1. orthorhombic V5Mn (Cmmm): ML-PBEsol electron-phonon resistivity at 300 K 23 μΩ·cm
2. cubic Au3HoC (Pm-3m), (111) facet: ML-r²SCAN work function 4.5 eV
3. Mo (100) contact on Cu2CdGeTe4 (001): ML-r²SCAN+rVV10 with HSE06 band edges (remark: this method failed a lab check) n-type Schottky barrier height 0.4 eV
4. orthorhombic RuPd2FeTi4Sr3 (Cmmm): ML-r²SCAN predicted bandgap energy 0.0 eV
5. Sc2Ce4O11 (C2/m): ML-HSE06 predicted bandgap energy 3.5 eV
6. monoclinic HgGeI4 (P2/m): ML-r²SCAN shear modulus μ 5 GPa
7. tetragonal Ce2PoO2 (I4/mmm), O_i defect: ML-HSE06 (remark: further charges may be stable) (+/0) CTL above the VBM 0.1 eV
8. tetragonal CdLa2O4 (P4_2/ncm): ML-HSE06 predicted bandgap energy 3.2 eV
9. amorphous Si18.5Ti8.4Nb5.5O67.6: ML-r²SCAN+rVV10 (remark: a learned potential made the glass) energy of formation ΔE_f -3.0 eV atom⁻¹
10. a-B0.8Ta0.2O1.7 on top of Ge: ML-r²SCAN with hybrid band edges (remark: a learned potential made the glass; this method failed a lab check) conduction band offset of B0.8Ta0.2O1.7 with respect to Ge 2.8 eV
11. amorphous GaSbTeSe (atomic ratio Ga:Sb:Te:Se = 35:17:21:27): ML-HSE06 (remark: a learned potential made the glass) predicted E_gap (excl. tail states) 1.8 eV
12. trigonal AlSe2 (P-3m1), neutral V_Se defect, Se-rich: ML-r²SCAN+rVV10 E_form 0.0 eV
13. N10H12CdO8 (C2/c): ML-r²SCAN+rVV10 formation energy from the elements -0.4 eV atom⁻¹
14. LiCoO2 (0001)/BaSiN2 (010) interface: ML-r²SCAN+rVV10 (remark: this method failed a lab check) ideal work of separation 1.4 J/m2
15. triclinic CoAgNa2F6 (P1): ML-HSE06 predicted bandgap energy 2.0 eV
16. trigonal Ga7Nd8Sr4BO28 (P-3m1): ML-r²SCAN formation energy from the elements -3.0 eV atom⁻¹